Estimates, from a fitted model

# ML-estimated coefficient of thermal conductivity [W/m·K]
Cs<sub>2</sub>NaP<sub>7</sub>, 1.0
LiPrTe<sub>2</sub>, 1.3
Sr<sub>2</sub>BaRuTcO<sub>7</sub>, 2.0
K<sub>9</sub>Al<sub>4</sub>As<sub>7</sub>, 1.4
Ho<sub>2</sub>Zr<sub>2</sub>O<sub>7</sub>, 1.9
LiSbS<sub>3</sub>, 1.5
MnAsSe5, 1.5
Ba<sub>6</sub>Dy<sub>5</sub>Al<sub>2</sub>, 1.2